Machine-learning estimates, not calculations

estimated DFT-HSE06 run on zinc-blende GaAs in F-43m, Ti on Ga's site next to interstitial C (remark: shallow levels aren't counted) finished: (0/-) CTL below the CBM = 0.38 eV